InGaAs (In content 43.75%)/In0.125Al0.6875Ga0.1875As0.6875Sb0.3125 grown on InAs(001) by ML-HSE06 + SOC (remark: this method failed a lab check) -> band offset CBM(In0.125Al0.6875Ga0.1875As0.6875Sb0.3125) − CBM(In0.4375Ga0.5625As) 0.9 eV
In0.3125Ga0.6875As0.1875Sb0.8125/In0.4375Al0.5625As0.6875Sb0.3125 grown on InAs0.4375Sb0.5625(001) by ML-HSE06 + SOC (remark: this method failed a lab check) -> band offset CBM(In0.4375Al0.5625As0.6875Sb0.3125) − CBM(In0.3125Ga0.6875As0.1875Sb0.8125) 0.3 eV
GaAsSb (Sb content 37.5%)/InGaAs (In content 50%) grown on GaSb(001) by ML-HSE06 + SOC (remark: this method failed a lab check) -> band offset CBM(In0.5Ga0.5As) − CBM(GaAs0.625Sb0.375) -0.2 eV
In0.6875Ga0.3125As0.4375P0.5625/In0.25Al0.375Ga0.375Sb on InP(001) by ML-HSE06 + SOC (remark: this method failed a lab check) -> band offset CBM(In0.25Al0.375Ga0.375Sb) − CBM(In0.6875Ga0.3125As0.4375P0.5625) 0.7 eV